| Compound | Space group | Case | Theory | Remark | Result |
|---|---|---|---|---|---|
| tetragonal Ni6Cu3V2Ge | I4/mmm | - | ML-r2SCAN meta-GGA | - | bulk modulus B 205 GPa |
| WMoCr14 | P4/mmm | (100) surface | ML-RPBE | - | DFT (RPBE) adsorption energy for H* -0.71 eV |
| CaPO3 homobilayer | - | - | ML-r2SCAN+rVV10 | this method failed a lab check | work of separation 0.272 J m⁻² |
| ZrV4Ni5Pt2 | P-4m2 | neutral Ni vacancy, Ni-rich | ML-r2SCAN meta-GGA | - | defect formation energy 1.73 eV |
| monoclinic ErMoO4Cl | C2/m | O-on-Cl antisite defect | ML-HSE06 hybrid DFT | further charges may be stable; 4f levels left out | ε(0/+) − Ev 1.60 eV |
| zirconium nitride chloride monolayer/titanium(0001) interface | - | - | ML-r2SCAN+rVV10 | - | work of adhesion W_adh for rigid separation 1.57 J m⁻² |
| monoclinic LiSbTe | C2/m | - | ML-r2SCAN+rVV10 | - | bulk modulus B 23.4 GPa |
| triclinic Sr5Ca5Se4N4 | P1 | - | ML-r2SCAN meta-GGA | - | ε(0) 18.5 |
| tetragonal Ti2Ba3Al3 | P-4m2 | (113) slab | ML-r2SCAN meta-GGA | - | work function φ 2.60 eV |
| CuCoVO4 | Cmcm | - | ML-HSE06 hybrid DFT | - | clamped-ion dielectric permittivity ε(∞) 5.35 |
| Na2LiSrBr5 | Cmc21 | - | ML-r2SCAN+rVV10 | - | CBM effective mass 0.39 m_0 |
| rhombohedral Ti3As2 | R-3c | (11-20) slab | ML-r2SCAN meta-GGA | - | γ_surf 1.59 J m⁻² |
| monoclinic Tl4Zn2SiS8 | C2/m | - | ML-r2SCAN meta-GGA | - | lattice contribution to the thermal conductivity at 300 K (directional average, single isotope per element, r2SCAN + BTE) 0.34 W m-1 K-1 |
| orthorhombic CaFeSSe | Pnma | - | ML-r2SCAN meta-GGA | - | hole effective mass mp* 8.1 m_0 |
| monoclinic Sc2CrSn2 | C2/m | (131) slab | ML-r2SCAN meta-GGA | - | work function φ 4.11 eV |
| rhombohedral LuInS2 | R-3m | - | ML-r2SCAN meta-GGA | - | E_f -1.59 eV/atom |
| LiClF | C2/c | - | ML-HSE06 hybrid DFT | - | predicted band gap 3.68 eV |
| cubic MgCr3 | Pm-3m | Cr and Mg on each other's sites, charge: 0 | ML-r2SCAN meta-GGA | - | total energy change on exchanging the positions of two nearby atoms 0.41 eV |
| La3IrZn3 | C2/m | (100) surface | ML-RPBE | - | DFT (RPBE) adsorption energy for N* -1.44 eV |
| molybdenum diselenide monolayer/AuIn2(111) interface | - | - | ML-r2SCAN+rVV10 with HSE06 band edges | this method failed a lab check | barrier height ΦBn 0.61 eV |
| Zn3As2O6 | Pbam | carriers: electrons | ML-HSE06 with spin-orbit coupling where it matters, over all directions | - | CBM effective mass 1.27 m_0 |
| tetragonal RaTa7O9 | P4/mmm | - | ML-r2SCAN meta-GGA | - | predicted band gap 0.00 eV |
| tetragonal WPt2Ga | P4/mmm | - | ML-r2SCAN meta-GGA | - | predicted band gap 0.00 eV |
| film of dicalcium silicide (001) (Pnma) on MgAg(110) (Pm-3m) | - | - | ML-r2SCAN+rVV10 | this method failed a lab check | work of separation 1.44 J m⁻² |